Crystal, Symmetry, Method, ωp [eV]
CaTi6Ga8Pd9Au9, P4/nmm, ML-r2SCAN, 3.18
Sc4Zn4Ni3, R3m, ML-r2SCAN, 3.22
HfZr3Pd2, P4mm, ML-r2SCAN, 4.14
La2Fe8Si, Ibam, ML-r2SCAN, 2.37
BaAlAgGe2, I4/mmm, ML-r2SCAN, 3.65
SrNiAl4Si2, R-3m, ML-r2SCAN, 3.68
Hf4BiSe2, Cmcm, ML-r2SCAN+rVV10, 2.59
Pd4InGe, Pnma, ML-r2SCAN, 4.53